Surrogate-model predictions

When interstitial Ta atoms with charge 0 in AlN (wurtzite) is calculated with estimated HSE06, the activation energy for migration is 1.69 eV.